Machine-learning estimates, not calculations

{"formula": "Fm-3m Ag (110)/Fm-3m PbTe (111) stack", "xc": "estimated r2SCAN+rVV10", "remark": "this method failed a lab check: work of separation", "work of interfacial separation [J/m2]": 0.89}
{"formula": "P42/mnm IrO2 (110)/Fm-3m RbBr (110) stack", "xc": "estimated r2SCAN+rVV10", "remark": "this method failed a lab check: work of separation", "work of interfacial separation [J/m2]": 0.96}
{"formula": "Pm-3m PrHg (111)/P-6m2 NbN (10-10) stack", "xc": "estimated r2SCAN+rVV10", "work of interfacial separation [J/m2]": 2.15}
{"formula": "R-3m LiPb (01-12)/R-3 Mo3Te4 (10-11) stack", "xc": "estimated r2SCAN+rVV10", "work of interfacial separation [J/m2]": 0.89}
{"formula": "Pm-3m NbIr3 (110)/P21/m TaSe3 (001) stack", "xc": "estimated r2SCAN+rVV10", "work of interfacial separation [J/m2]": 2.46}
{"formula": "R-3m Pt2Te3 (0001)/Fm-3m ErAs (100) stack", "xc": "estimated r2SCAN+rVV10", "work of interfacial separation [J/m2]": 0.55}
{"formula": "Ti (0001)–Nb2O5 (110) interface", "xc": "estimated r2SCAN+rVV10", "remark": "this method failed a lab check: a work of adhesion's change between two substrates", "work of separation (WoS) [J/m2]": 3.85}
{"formula": "I-42m Cu2HgGeS4(110) on Fd-3m Si(110)", "xc": "estimated r2SCAN+rVV10", "work of interfacial separation [J/m2]": 1.9}
{"formula": "I41/amd BaCu2O2 (100)/Cmc21 Ge2ON2 (110) stack", "xc": "estimated r2SCAN+rVV10", "work of interfacial separation [J/m2]": 1.9}
{"formula": "Ir (001)–YTaO4 (010) interface", "xc": "estimated r2SCAN+rVV10", "remark": "this method failed a lab check: a work of adhesion's change between two substrates", "work of separation (WoS) [J/m2]": 1.15}
{"formula": "P21/m HfTe3 (001)/P-62m Pd2Ge (10-10) stack", "xc": "estimated r2SCAN+rVV10", "work of interfacial separation [J/m2]": 1.09}
{"formula": "P63/mmc Tl (10-11)/R-3 CaSnO3 (10-14) stack", "xc": "estimated r2SCAN+rVV10", "remark": "this method failed a lab check: work of separation", "work of interfacial separation [J/m2]": 0.61}
{"formula": "F-43m TiPtGe (100)/P-43m Cu3TaTe4 (100) stack", "xc": "estimated r2SCAN+rVV10", "work of interfacial separation [J/m2]": 1.67}
{"formula": "Fm-3m Pt (111)/Cmcm YSi (010) stack", "xc": "estimated r2SCAN+rVV10", "work of interfacial separation [J/m2]": 3.95}
{"formula": "Pm-3m ThTe (111)/Pm-3m Pd3Sn (111) stack", "xc": "estimated r2SCAN+rVV10", "work of interfacial separation [J/m2]": 2.91}
{"formula": "P213 PtAl(100) on Fm-3m SrO(100)", "xc": "estimated r2SCAN+rVV10", "remark": "this method failed a lab check: work of separation", "work of interfacial separation [J/m2]": 1.04}
{"formula": "Al3Sc (111)–ZnWO4 (010) interface", "xc": "estimated r2SCAN+rVV10", "remark": "this method failed a lab check: a work of adhesion's change between two substrates", "work of separation (WoS) [J/m2]": 1.28}
{"formula": "Pm-3n Mo3Si (100)/Fm-3m BaO (100) stack", "xc": "estimated r2SCAN+rVV10", "remark": "this method failed a lab check: work of separation", "work of interfacial separation [J/m2]": 1.6}
{"formula": "Li (110)–Sr-terminated SrHfO3 (101) interface", "xc": "estimated r2SCAN+rVV10", "remark": "this method failed a lab check: a work of adhesion's change between two substrates", "work of separation (WoS) [J/m2]": 0.91}
{"formula": "Ir (001)–AlF3 (10−10) interface", "xc": "estimated r2SCAN+rVV10", "remark": "this method failed a lab check: a work of adhesion's change between two substrates", "work of separation (WoS) [J/m2]": 0.28}
{"formula": "I4/mmm ZrH2(112) on Fm-3m Mg2Sn(111)", "xc": "estimated r2SCAN+rVV10", "remark": "this method failed a lab check: work of separation", "work of interfacial separation [J/m2]": 1.51}
{"formula": "R-3m YOF (0001)/I-42d SiO2 (101) stack", "xc": "estimated r2SCAN+rVV10", "work of interfacial separation [J/m2]": 1.77}
{"formula": "P-43m Cu3TaS4 (110)/P21/c Ba2TiO4 (10-1) stack", "xc": "estimated r2SCAN+rVV10", "work of interfacial separation [J/m2]": 1.02}
{"formula": "Fm-3m SrF2 (110)/Pnma SrZrO3 (001) stack", "xc": "estimated r2SCAN+rVV10", "work of interfacial separation [J/m2]": 0.93}
{"formula": "Fm-3m YH2 (111)/Pm-3m TbMg (100) stack", "xc": "estimated r2SCAN+rVV10", "work of interfacial separation [J/m2]": 1.72}
{"formula": "R-3 CaSnO3(0001) on P-3m1 Pr2O2S(0001)", "xc": "estimated r2SCAN+rVV10", "work of interfacial separation [J/m2]": 0.83}
{"formula": "Fm-3m TbAs (100)/P42/nmc ZrO2 (001) stack", "xc": "estimated r2SCAN+rVV10", "remark": "this method failed a lab check: work of separation", "work of interfacial separation [J/m2]": 0.84}
{"formula": "P21/c TaON (11-1)/Fm-3m RbCl (100) stack", "xc": "estimated r2SCAN+rVV10", "work of interfacial separation [J/m2]": 0.47}
{"formula": "P4/mmm FePt (100)/F-43m AlP (100) stack", "xc": "estimated r2SCAN+rVV10", "remark": "this method failed a lab check: work of separation", "work of interfacial separation [J/m2]": 2.49}
{"formula": "Pm-3m MgAg(100) on Cmcm VB(111)", "xc": "estimated r2SCAN+rVV10", "work of interfacial separation [J/m2]": 2.53}
{"formula": "Pm-3n Nb3Sn (110)/P63/mmc Ti2GaN (10-10) stack", "xc": "estimated r2SCAN+rVV10", "work of interfacial separation [J/m2]": 2.9}
{"formula": "P63/mmc Mo2GaC (0001)/F-43m CdTe (111)B stack", "xc": "estimated r2SCAN+rVV10", "remark": "this method failed a lab check: work of separation", "work of interfacial separation [J/m2]": 2.85}